Calculated results with some random noise added

At the approximate HSE06 level, substitutional La on the Hf sublattice in ferroelectric orthorhombic HfO2 shows a (0/-1) level measured from the valence band maximum of 0.64 eV.

According to approximate HSE06, Mg on Al's site in α-Al2O3 (R-3c) has a ε(+1/0) referenced to the valence band edge of 0.86 eV.

According to approximate HSE06, a complex of Sc at a site normally held by Ga and the Ca_Ga substitutional defect at nearest-neighbour separation in hexagonal GaN has a +1/0 level, VBM-referenced of 0.35 eV.

At the approximate HSE06 level, an In_Zr substitution in monoclinic ZrO2 (remark: the host may rearrange around In_Zr(+1)) shows a (+1/0) level measured from the valence band maximum of -0.07 eV.